A fitted model's guesses for real and hypothetical materials (not calculations)

Q: What does ML-r2SCAN give for Ca4PtZn [P4/mmm, No. 123]?
A: The ħω_p is 3.66 eV.

Q: What does ML-r2SCAN give for In2Ga [Pnnm, No. 58]?
A: The estimated band-gap energy is 0.00 eV.

Task: estimate the ML-r2SCAN+U+rVV10 result for NiMn4O8 [C2/m, No. 12].
Answer: bulk modulus B 102 GPa

Task: estimate the ML-r2SCAN result for RbKLi2Se2 [P4mm, No. 99] (temperature: 300).
Answer: Tr(κ_L)/3 of the isotopically pure material at 300 K (BTE, r2SCAN functional) 2.11 W/(m K)